Approximate values: calculated results with some random noise added.

Approximate DFT (r2SCAN) puts the barrier to long-range migration in three dimensions for Br_i diffusion in rock-salt MgO (q = -1) at about 1.89 eV.
We report the approximate hybrid DFT (HSE06) barrier to long-range migration in three dimensions for P migration by the interstitial mechanism in ZnTe (F-43m, zinc-blende, charge +1) as about 1.10 eV.
Our approximate hybrid DFT (HSE06) estimate of the barrier to long-range migration in three dimensions for Zr migration by the vacancy mechanism in Sc2O3 (Ia-3, bixbyite, on Sc's site, paired with a vacancy of Sc, charge -2) is 2.9 eV.
For a system consisting of Cl migration by the interstitial mechanism in Cu2O (Pn-3m, cuprite, charge -1) (remark: The lowest form's or the saddle's largest moves, in the smaller cell and then in HSE06, add up to over 0.8 Å, so HSE06's value is less sure), the approximate DFT (r2SCAN) barrier to long-range migration in three dimensions is 0.49 eV.
Q: What is the approximate DFT (r2SCAN) migration barrier in the (0 0 1) plane for Fe_i diffusion in 4H-SiC (q = +2) (remark: At the highest saddle the closed shell isn't the lowest electronic state; If the spin changes on the way, to 4 unpaired electrons, the barrier in r2SCAN could be as low as 2.48 eV; If the spin changes on the way, to 4 unpaired electrons, the barrier in HSE06 could be as low as 2.27 eV; If the spin changes on the way, to 2 unpaired electrons, the barrier in r2SCAN in the smaller cell could be as low as 2.63 eV)? A: about 3.46 eV.
For Hf_i diffusion in bulk 2H-WSe2 (q = +2, unpaired electrons: 2) (remark: r2SCAN's barrier changed by -0.15 eV from the smaller supercell to the larger, so it may not be converged in the cell's size), we find the approximate hybrid DFT (HSE06) migration barrier in the (0 0 1) plane to be about 1.12 eV.
At the approximate hybrid DFT (HSE06) level, the barrier to long-range migration in three dimensions for N_i diffusion in diamond-cubic Ge (q = -1) (remark: At the lowest form or the saddle a carrier is only weakly bound, and spreads over much of the supercell) is about 0.71 eV.
We report the approximate hybrid DFT (HSE06) migration energy along [0 0 1] for Sn migration by the interstitial mechanism in HfSiO4 (I41/amd, zircon-type, charge +4) as 1.3 eV.
With approximate hybrid DFT (HSE06), the migration energy along [0 0 1] for N migration by the vacancy mechanism in SiO2 (P3221, α-quartz, on O's site, paired with a vacancy of O, charge -1) (remark: At the highest saddle the closed shell isn't the lowest electronic state) is about 5.04 eV.
For the barrier to long-range migration in three dimensions for interstitial vanadium diffusion in zinc-blende InP (q = +3, unpaired electrons: 2) (remark: The program warned of excitonic_instability at the lowest form or on the highest hop, so an electronic state may not be the lowest), the approximate DFT (r2SCAN) value is 1.05 eV.
Evaluating the barrier to long-range migration in three dimensions for diffusion of the B_Si-V_Si complex in diamond-cubic Si (q = 0, unpaired electrons: 1) with approximate hybrid DFT (HSE06) gives 2.46 eV.
The short answer is that the approximate DFT (r2SCAN) barrier to long-range migration in three dimensions for Ag migration by the interstitial mechanism in C (Fd-3m, diamond-cubic, charge +1) is 4.15 eV.
